formula; symmetry; system; functional; remark; result
orthorhombic Ba2Nb2O7; Cmc2_1, #36; substitutional W on the Nb site; ML-DD-RSH-CAM; further charges may be stable; (+1/0) donor level above the valence band 4.41 eV
CdGe6Te7; R3; temperature: 300; ML-r2SCAN+rVV10; -; isotopically pure average lattice thermal conductivity at 300 K (r2SCAN, BTE) 0.95 W/mK
monoclinic Si2Sb2Te; P2_1/c, #14; -; ML-r2SCAN+rVV10; -; estimated VBM–CBM gap 0.40 eV
monoclinic Mg6AlCu6AgAu8; Pm, #6; -; ML-DFT (r2SCAN); -; unscreened plasma frequency 6.66 eV
β-Ga0.5Al1.5O3/β-Ga1.25Al0.75O3 (substrate: β-Al0.5Ga1.5O3(001)); -; -; an ML model of a dielectric-dependent hybrid + spin-orbit coupling; this method failed a lab check; band offset CBM(β-Al0.75Ga1.25O3) − CBM(β-Al1.5Ga0.5O3) -0.67 eV
Zr6InFeCo16; R3m; -; ML-DFT (r2SCAN); -; estimated VBM–CBM gap 0.00 eV
monoclinic Mg3Bi2Te; C2/m, #12; neutral Mg vacancy, Mg-rich regime; ML-DFT (r2SCAN); -; E_form 1.43 eV
cubic SrSe; Fm-3m, #225; -; ML-DFT (r2SCAN); -; formation energy from the elements -2.38 eV atom⁻¹
tetragonal CaSrF4; P4/mmm, #123; -; ML-DFT (r2SCAN); -; valence-band hole effective mass 3.4 m₀
monoclinic Au3Sn2Ge2; C2/m, #12; -; ML-DFT (r2SCAN); -; modulus of rigidity 16.1 GPa
rhombohedral LaMg3P3; R-3, #148; at 300 kelvin; ML-r2SCAN+rVV10; -; lattice contribution to thermal conductivity in the isotopically pure limit 5.3 W/mK
tetragonal CaAl8Cr; P4/mmm, #123; -; ML-r2SCAN, quasi-harmonic to first order; -; mean linear thermal expansion coefficient at 300 K from r2SCAN 15.0 10⁻⁶/K